{"compound": "LaSc2Ir2", "space_group": "I4/mmm", "method": "ML-r2SCAN meta-GGA", "reflectance (λ = 633 nm) [%]": 50}
{"compound": "trigonal Ba₂PtTeIn₄", "space_group": "P3̄m1", "method": "ML-r2SCAN meta-GGA", "reflectance (λ = 633 nm) [%]": 46}
{"compound": "Fe3CoB2", "space_group": "Fdd2", "method": "ML-r2SCAN meta-GGA", "reflectance (λ = 633 nm) [%]": 56}
{"compound": "orthorhombic Pt₃IrSr₄", "space_group": "Pmm2", "method": "ML-r2SCAN meta-GGA", "reflectance (λ = 633 nm) [%]": 41}
{"compound": "rhombohedral Bi₃SnLa₈Te₄", "space_group": "R3̄m", "method": "ML-r2SCAN+rVV10", "reflectance (λ = 633 nm) [%]": 32}
{"compound": "orthorhombic Si₅Ge₂N₂", "space_group": "Cmce", "method": "ML-r2SCAN meta-GGA", "reflectance (λ = 633 nm) [%]": 41}
{"compound": "SrPtIr2Al", "space_group": "Imm2", "method": "ML-r2SCAN meta-GGA", "reflectance (λ = 633 nm) [%]": 55}
{"compound": "orthorhombic Al₆RuNi₅", "space_group": "Cmmm", "method": "ML-r2SCAN meta-GGA", "reflectance (λ = 633 nm) [%]": 46}
{"compound": "orthorhombic Rh₂La₃Ge₃", "space_group": "Cmcm", "method": "ML-r2SCAN meta-GGA", "reflectance (λ = 633 nm) [%]": 47}
{"compound": "ZnScTe2", "space_group": "P2/m", "method": "ML-r2SCAN+rVV10", "reflectance (λ = 633 nm) [%]": 30}
{"compound": "tetragonal Ti₆Mn₂GeW", "space_group": "I4/mmm", "method": "ML-r2SCAN meta-GGA", "reflectance (λ = 633 nm) [%]": 55}
{"compound": "cubic AlNiCoSc", "space_group": "F4̄3m", "method": "ML-r2SCAN meta-GGA", "reflectance (λ = 633 nm) [%]": 51}